Machine-learning estimates, not calculations

Calculations on cubic VN(100) on hexagonal WC(11-20) with ML-estimated r2SCAN+rVV10 yield a work per unit area to separate the interface into two free surfaces of 3.54 J/m2.
With ML-estimated r2SCAN+rVV10, we obtain for hexagonal ScB2(11-20) on cubic YPt2(100) a work per unit area to separate the interface into two free surfaces of 3.61 J/m2.
Calculations on monoclinic Co2Al9(101) on hexagonal Lu(0001) with ML-estimated r2SCAN+rVV10 yield a work per unit area to separate the interface into two free surfaces of 3.37 J/m2.
Calculations on cubic Ag(110) on cubic Mg2GeO4(110) with ML-estimated r2SCAN+rVV10 (remark: this method failed a lab check: work of separation) yield a work per unit area to separate the interface into two free surfaces of 1.39 J/m2.